These calculated values have been blurred a little, so none is exact

alpha-quartz SiO2 (P3221), C on Si's site next to Hf on Si's site
functional: approximate HSE06 hybrid DFT
remark: C_Si–Hf_Si can rearrange into a lower defect
binding energy (positive if they attract) (between neutral defects): 0.9 eV

monoclinic HfO2 (P21/c), N-Sc pair (N_O–Sc_Hf)
functional: approximate HSE06 hybrid DFT
remark: N_O–Sc_Hf(+4) has rearranged away from the named sites
binding energy (positive if they attract) (N_O(+4) + Sc_Hf(0) → N_O–Sc_Hf(+4)): 1.49 eV

GaN, Li-Sc pair (Li_Ga–Sc_Ga)
functional: approximate HSE06 hybrid DFT
binding energy (positive if they attract) (Li_Ga(-1) + Sc_Ga(0) → Li_Ga–Sc_Ga(-1)): -0.07 eV